Formula & Symmetry & Theory & Result \\
\hline
KYb(NH$_{2}$)$_{4}$ & No. 15 & ML-r²SCAN & density ρ 2.88 g/cm^3 \\
KLiSe & Pnma & ML-r²SCAN+rVV10 & modulus of elasticity 40.5 GPa \\